At the ML-HSE06 level, a tin-on-magnesium substitution (Sn_Mg) in monoclinic Mg₆OS₅ (C2/m, no. 12) (remark: further charges may be stable) shows a charge-state transition level (+1/0) referenced to the VBM of 2.15 eV.
According to ML-r2SCAN with HSE06 band edges, Nd on Cd's site in Cu2CdGeSe2S2 (Fmm2) (remark: further charges may be stable; 4f levels left out) has a charge-state transition level (+1/0) referenced to the VBM of 1.23 eV.
According to ML-r2SCAN, amorphous 44.6ZrO₂·29.3SiO₂·8.7La₂O₃·17.4ZnO (remark: a learned potential made the glass) has a static dielectric constant of 16.3.
According to ML-RPBE, the (0001) surface of rhombohedral TiTaC₂ (R3̄m, no. 166) has a RPBE adsorption energy of H of -0.78 eV.
According to ML-HSE06 with spin–orbit coupling, In0.5625Al0.4375Sb/In0.5625Ga0.4375As on GaAs0.5P0.5(110) (remark: this method failed a lab check) has a valence band discontinuity ΔEv (positive if higher in In₀.₅₆₂₅Al₀.₄₃₇₅Sb) of 0.95 eV.
At the ML-r2SCAN level, tetragonal MnSiSe (P4₁, no. 76) shows a CBM effective mass of 1.66 m₀.
At the ML-r2SCAN level, hexagonal K₃SmFeSbO₆ (P6₃/m, no. 176) shows a mh of 5.1 m₀.
According to ML-r2SCAN, monoclinic sodium carbodiimide (Na₂CN₂) (C2/m, no. 12) (remark: without LO-TO splitting) has a highest Γ-point phonon frequency of 2059 1/cm.
At the ML-r2SCAN level, amorphous As42La30Al28 oxide (remark: a learned potential made the glass) shows a formation energy per atom of -2.83 eV/atom.
According to ML-r2SCAN, amorphous SiO2/HfO2 with an oxide layer of 50% Al and 50% Sc, at 3.6×10¹⁴ cations/cm² (remark: a learned potential made the glass; this method failed a lab check; the HfO2 is largely crystalline) has a shift in threshold voltage of -0.018 V.
At the ML-r2SCAN+rVV10 level, Pd(111) on top of HfO₂(1̄11) (baddeleyite structure) (remark: this method failed a lab check) shows a W_sep of 1.32 J m⁻².
According to ML-r2SCAN+rVV10, Ir(111) on top of PbO(001) (litharge type) (remark: this method failed a lab check) has a W_sep of 1.10 J m⁻².
At the ML-G0W0 with spin-orbit coupling level, orthorhombic Sr₃YZr₁₂N₁₉ (C222₁, no. 20) shows a predicted electronic band gap of 1.46 eV.
At the ML-r2SCAN+rVV10 with HSE06 band edges level, P6/mmm NdGa2(0001) on I-42d CuAlSe2(110) (remark: this method failed a lab check; 4f levels left out) shows an n-type SBH of 0.72 eV.
According to ML-r2SCAN and r2SCAN+rVV10, Cu3VTe3S (Imm2) has an ε(0) of 11.1.
At the ML-HSE06 level, an aluminum-on-beryllium substitution (Al_Be) in tetragonal Mg₄BeS₅ (I4̄, no. 82) (remark: further charges may be stable) shows a charge-state transition level (+1/0) referenced to the VBM of 4.34 eV.
According to ML-r2SCAN, the (2 0 1) surface of cubic PtSnS (P2₁3, no. 198) (from the bulk band edges) has an E_vac − E_VBM of 5.30 eV.
At the ML-r2SCAN level, triclinic Cd₂In₂O₅ (P1̄, no. 2) shows an ε(0) of 14.8.
According to ML-r2SCANh, orthorhombic LuAu₂ScS₄ (Pmc2₁, no. 26) (remark: without LO-TO splitting) has a highest Γ-point phonon frequency of 396 1/cm.
At the ML-r2SCAN with HSE06 band edges level, the VSb₂/AlGaN₂(0001) metal-semiconductor junction (remark: this method failed a lab check) shows an n-type SBH of 1.22 eV.
According to ML-r2SCAN+rVV10, P21/m HfTe3(001) on Pnma LaScO3(100) (remark: this method failed a lab check) has a W_sep of 0.39 J m⁻².
At the ML-HSE06 level, orthorhombic aluminum orthoarsenate (AlAsO₄) (Ima2, no. 46) shows an optical dielectric constant of 2.35.
According to ML-r2SCAN, amorphous Fe₈₈Sc₇B₅ alloy (remark: a learned potential made the glass) has a formation energy per atom of 0.08 eV/atom.
At the ML-r2SCAN+rVV10 level, a-Si₆₁C₁₅H₂₄ (2.045 g/cc) (remark: a learned potential made the glass) shows a formation energy per atom of 0.20 eV/atom.
According to ML-r2SCAN+rVV10, I4/mmm In(110) on Pm-3m SrTiO3(110) (remark: this method failed a lab check) has a W_sep of 0.66 J m⁻².
According to ML-r2SCAN+rVV10, Mg4NiTe4 (P31m) has an incompressibility of 43.9 GPa.
According to ML-r2SCAN with HSE06 band edges, the ScRh/β-Ga₂O₃(100) metal-semiconductor junction (remark: this method failed a lab check) has an n-type SBH of 0.06 eV.
At the ML-r2SCAN level, a-Zr₀.₈₉Nb₀.₁₁O₁.₇₉N₀.₁₇₇ (remark: a learned potential made the glass) shows a static dielectric constant of 25.5.
At the ML-r2SCAN+rVV10 level, I4/mmm Ba₂HfS₄(110) on top of R3m BaTiO₃(112̄0) (remark: this method failed a lab check) shows a W_sep of 1.34 J m⁻².
At the ML-r2SCAN level, amorphous SiO₂/HfO₂ with a mixed-oxide dipole layer (75% P, 25% Ba) (remark: a learned potential made the glass; this method failed a lab check; the HfO2 is largely crystalline) shows a shift in threshold voltage of -0.749 V.
At the ML-r2SCAN with HSE06 band edges level, a carbon-on-oxygen substitution (C_O) in monoclinic InMoO₄(O₂) (C2/c, no. 15) (in the growth that favours it most) (remark: further charges may be stable) shows an E_form (EF at midgap) of 5.50 eV.
At the ML-r2SCAN level, monoclinic CaScNi₂Pd₂ (P2, no. 3) shows an electron-phonon resistivity at 300 K of 21.0 uOhm cm.